These calculated values have been blurred a little, so none is exact.

Using approximate r2SCAN+rVV10 with HSE06 band edges, we find that the electron barrier from the bottom layer into the top layer for a PdS2/WS2 heterobilayer is about 0.2 eV.
With the approximate r2SCAN+rVV10 with HSE06 band edges functional, the electron barrier from the bottom layer into the top layer for a BiOCl/SnSb2Te4 heterobilayer works out to 0.34 eV.
Checked the approximate r2SCAN+rVV10 with HSE06 band edges electron barrier from the bottom layer into the top layer for a MoSe2/BiTeCl heterobilayer and got about 1.7 eV.
Note on a MoxW1−xSe2 (x = 0.5)/WSSe heterobilayer: electron barrier from the bottom layer into the top layer with approximate r2SCAN+rVV10 with HSE06 band edges is 0.03 eV.
Estimated electron barrier from the bottom layer into the top layer for BN on WSi2N4 (approximate r2SCAN+rVV10 with HSE06 band edges): 1.6 eV.
For the electron barrier from the bottom layer into the top layer of Mo0.75W0.25Se2 on PtSe2, approximate r2SCAN+rVV10 with HSE06 band edges yields 0.6 eV.
For a PtS2/HfSSe heterobilayer, approximate r2SCAN+rVV10 with HSE06 band edges gives the electron barrier from the bottom layer into the top layer as about 0.0 eV.
In approximate r2SCAN+rVV10 with HSE06 band edges, the electron barrier from the bottom layer into the top layer associated with an antimonene/PtTe2 heterobilayer is 0.3 eV.
Our approximate r2SCAN+rVV10 with HSE06 band edges estimate of the electron barrier from the bottom layer into the top layer for a SbI3/MoSi2N4 heterobilayer is about -0.25 eV.
For reference, the approximate r2SCAN+rVV10 with HSE06 band edges electron barrier from the bottom layer into the top layer for BN on TiNBr is 4.23 eV.
This section concerns a PtSeS/PtTeS heterobilayer, whose electron barrier from the bottom layer into the top layer in approximate r2SCAN+rVV10 with HSE06 band edges is 0.2 eV.
For a GaS/SnSe2 heterobilayer, the electron barrier from the bottom layer into the top layer expected from approximate r2SCAN+rVV10 with HSE06 band edges is about 1.73 eV.
The approximate r2SCAN+rVV10 with HSE06 band edges electron barrier from the bottom layer into the top layer for TeO2 on ZrNI is 0.5 eV.
The approximate r2SCAN+rVV10 with HSE06 band edges result for the electron barrier from the bottom layer into the top layer of a MoSe2/PtSe2 heterobilayer is about -0.44 eV.
In approximate r2SCAN+rVV10 with HSE06 band edges, the electron barrier from the bottom layer into the top layer associated with a PbO/MoSeS heterobilayer is about 2.45 eV.
Approximate r2SCAN+rVV10 with HSE06 band edges | a ZrSe3/ZrSe2 heterobilayer | electron barrier from the bottom layer into the top layer | 0.15 eV
For a MoSi2N4/BiClTe heterobilayer, the electron barrier from the bottom layer into the top layer at the approximate r2SCAN+rVV10 with HSE06 band edges level of theory is about 1.3 eV.
